Estimated by a model fitted to DFT

Task: estimate the ML-estimated r2SCAN+rVV10 result for Fm-3m LaH2(111) on P63/mmc Ti3Al(0001).
Answer: separation work 2.2 J/m^2

Q: What does ML-estimated r2SCAN+rVV10 give for HfPdSn(100) covered by TaB₂(101̄1) (remark: this method failed a lab check: work of separation)?
A: The separation work is 2.72 J/m^2.

Task: estimate the ML-estimated r2SCAN+rVV10 result for Nb₃Se₄(101̄0) covered by SmRh(100).
Answer: separation work 2.46 J/m^2

Task: estimate the ML-estimated r2SCAN+rVV10 result for HfB₂(0001) covered by LaPd₃(111).
Answer: separation work 3.96 J/m^2

Q: What does ML-estimated r2SCAN+rVV10 give for Ca₃SnO(110) covered by NiAl(110) (remark: this method failed a lab check: work of separation)?
A: The separation work is 1.3 J/m^2.

Task: estimate the ML-estimated r2SCAN+rVV10 result for SrTl(110) covered by Ru(0001).
Answer: separation work 2.55 J/m^2

Task: estimate the ML-estimated r2SCAN+rVV10 result for MnO₂(110) covered by Cu₃Ge(100) (remark: this method failed a lab check: work of separation).
Answer: separation work 1.57 J/m^2

Task: estimate the ML-estimated r2SCAN+rVV10 result for MgRh₂O₄(110) covered by TaN(101̄0) (P6̄m2) (remark: this method failed a lab check: work of separation).
Answer: separation work 2.28 J/m^2

Q: What does ML-estimated r2SCAN+rVV10 give for Tl₂O(0001) covered by MgF₂(100)?
A: The separation work is 0.24 J/m^2.

Q: What does ML-estimated r2SCAN+rVV10 give for ε-GaSe(0001) covered by PtSe₂(0001) (remark: this method failed a lab check: work of separation)?
A: The separation work is 0.33 J/m^2.

Q: What does ML-estimated r2SCAN+rVV10 give for Pnma IrGe(001) on Pnma BaI2(101) (remark: this method failed a lab check: work of separation)?
A: The separation work is 0.57 J/m^2.

Q: What does ML-estimated r2SCAN+rVV10 give for InI(010) covered by MgSb₂O₆(001)?
A: The separation work is 1.56 J/m^2.

Q: What does ML-estimated r2SCAN+rVV10 give for TaB(010) covered by Y₂C(0001)?
A: The separation work is 3.59 J/m^2.

Q: What does ML-estimated r2SCAN+rVV10 give for P4/mmm TiAl(110) on P63/mmc Pt2B(0001)?
A: The separation work is 4.31 J/m^2.

Q: What does ML-estimated r2SCAN+rVV10 give for cubic LaAlO₃(110) covered by GeAsSe(001)?
A: The separation work is 0.32 J/m^2.

Task: estimate the ML-estimated r2SCAN+rVV10 result for CsBr(100) covered by Al(100) (remark: this method failed a lab check: work of separation).
Answer: separation work 0.17 J/m^2

Q: What does ML-estimated r2SCAN+rVV10 give for AuSn₄(010) covered by HoAs(100)?
A: The separation work is 0.97 J/m^2.

Task: estimate the ML-estimated r2SCAN+rVV10 result for Zn(0001) in contact with TaSi₂(112̄1) (remark: this method has passed no lab check, and failed one on pairs that react).
Answer: ideal work of separation (W_sep) 2.16 J/m^2

Task: estimate the ML-estimated r2SCAN+rVV10 result for LiC(101) covered by Ba₃P₄(010).
Answer: separation work 0.58 J/m^2

Task: estimate the ML-estimated r2SCAN+rVV10 result for Rb₂O(110) covered by In(110) (remark: this method failed a lab check: work of separation).
Answer: separation work 0.95 J/m^2

Q: What does ML-estimated r2SCAN+rVV10 give for LiBr(110) covered by NiTe₂(0001) (remark: this method failed a lab check: work of separation)?
A: The separation work is 0.21 J/m^2.

Q: What does ML-estimated r2SCAN+rVV10 give for monoclinic MoO₂(010) covered by ScPt₃(100)?
A: The separation work is 2.34 J/m^2.

Q: What does ML-estimated r2SCAN+rVV10 give for I4/mmm TiAl3(001) on P63/mcm Ti5Si3(0001)?
A: The separation work is 3.34 J/m^2.

Task: estimate the ML-estimated r2SCAN+rVV10 result for Ir(111) in contact with YB-terminated YB₂(112̄1) (remark: this method has passed no lab check, and failed one on pairs that react).
Answer: ideal work of separation (W_sep) 4.56 J/m^2